ML estimates for materials that may not exist (not first-principles results).

Ca5Ga6O14 (Cm) / ML-r2SCAN / ΔE_f -2.57 eV/atom